Calculated results with some random noise added

According to approximate HSE06, a tungsten atom occupying a hafnium lattice site next to hydrogen at an interstitial site in monoclinic hafnium oxide [No. 14] has a complex binding energy (W_Hf^0 + H_i^+ ⇌ (W_Hf–H_i)^+, positive means attraction) of 0.23 eV.
At the approximate HSE06 level, a nitrogen atom occupying an oxygen lattice site next to a tantalum atom occupying a hafnium lattice site in HZO (HfZrO4) [No. 7] (an ordered alloy) shows a complex binding energy (N_O^+ + Ta_Hf^+ ⇌ (N_O–Ta_Hf)^2+, positive means attraction) of -0.2 eV.